Surrogate-model predictions

[surrogate r2SCAN+rVV10] Zr(10-10) on top of hexagonal MoTe2(0001) (remark: this method failed a lab check: work of separation): work of separation W_sep = 1.4 J m-2
[surrogate r2SCAN+rVV10] Er2O2Se(0001) on top of BaMg2As2(0001): work of separation W_sep = 1 J m-2
[surrogate r2SCAN+rVV10] R-3m MoB2(01-12) on P-6m2 WC(10-11): work of separation W_sep = 3.8 J m-2